Estimates, from a fitted model

# ML-estimated band gap [eV]; ML-estimated bulk modulus [GPa]; ML-estimated enthalpy of formation [eV/at.]; ML-estimated thermal conductivity k [W/(m K)]
CsPrCd₂In₂Te₇ | 1.45, 20.2, -0.80, 0.410
AgRhGeSe4 | 0.82, 66, -0.39, 0.73
Rb₆La₂₁S₃₄Cl | 2.86, 53, -2.4, 1.02
Ba₃Tb₂Be₃H₁₈ | 3.10, 41.9, -0.48, 2.68
Na₂ZnB₄H₁₆ | 6.82, 16.2, -0.18, 2.43
RePbIO4 | 2.74, 21.3, -1.4, 1.16
BaHgGeS₄ | 3.12, 33.8, -1.0, 0.74
In2GePbSe6 | 1.64, 31.4, -0.51, 0.55
V₂Fe₄O₁₁ | 1.63, 129, -2.0, 5.1
Na4C9N9 | 6.62, 13.9, 0.00, 3.14
Cu₁.₉₅Zn₁.₁Sn₀.₇₆₈Ge₀.₁₉₂Se₄ [I-4] | 1.06, 61, -0.49, 3.10
Y₂O₂.₉₅S₀.₀₅ | 5.58, 148, -4.0, 9.1
C₃H₁₀AsSe₀.₀₈I₀.₉₂ | 3.93, 8.8, -0.12, 2.34
Cs₀.₆K₂.₄Bi | 0.28, 14.2, -0.50, 0.57
olivine Fe₂GeS₄ | 1.09, 66, -0.52, 2.17
Zn0.9Sr0.1GaSbTe | 1.12, 50, -0.42, 3.47
BaS₀.₉₆Te₀.₀₄ | 3.65, 46.7, -2.4, 3.67
Rb₀.₄Cs₀.₆I | 5.73, 11.8, -1.8, 0.82
Ni₀.₉₆Bi₀.₀₄O | 3.55, 187, -1.2, 15.4
Ce₂SeO₂ | 2.27, 93, -3.4, 3.55
MnFe(CS)4 | 2.50, 33.2, -0.02, 3.58
DyO6Sr2Ta | 4.53, 146, -3.5, 2.49
In4As3P | 0.59, 61, -0.31, 12.4
InCuSe₀.₆₄S₁.₃₆ | 1.29, 63, -0.58, 3.75